Output of a DFT surrogate for possibly hypothetical materials

[ML-DFT (r2SCAN)] tetragonal Cs3P7(0 0 1) surface (P41): ionization potential = 3.58 eV
[ML-DFT (r2SCAN)] tetragonal BaNaB2P2Ir4 (I4/mmm): shear modulus = 65 GPa